Machine-learning estimates, not calculations

monoclinic hafnium oxide in P21/c, Nb incorporated on the Hf sublattice neighboring an interstitial F atom
functional: ML-predicted HSE06 hybrid DFT
remark: shallow levels aren't counted
(+1/0) thermodynamic transition level below the conduction band edge: 4.79 eV